Approximate values from a learned model for real and hypothetical materials:

compound & method & remark & work of separation W_sep [J/m²] \\
\hline
Cu(001) coating on Ru-terminated RuSi(111) & ML-r²SCAN+rVV10 & this method failed a lab check & 3.16 \\
Mo(110) coating on Sr-terminated SrVO₃(001) & ML-r²SCAN+rVV10 & this method failed a lab check & 1.26 \\
Ag(001) coating on OsB₂(210) & ML-r²SCAN+rVV10 & this method failed a lab check & 2.28 \\
NiAl(110) coating on BeAl₂O₄(100) & ML-r²SCAN+rVV10 & this method failed a lab check & 1.55 \\
Fe(110) coating on W₂B(101) & ML-r²SCAN+rVV10 & this method failed a lab check & 5.02 \\
K(110) coating on PbWO₄(001) & ML-r²SCAN+rVV10 & this method failed a lab check & 0.66 \\
Pb(111) coating on ZnGa₂O₄(001) & ML-r²SCAN+rVV10 & this method failed a lab check & 0.63 \\
Ag(001) on SiC(11−20) (4H structure) & ML-r²SCAN+rVV10 & this method failed a lab check & 1.85 \\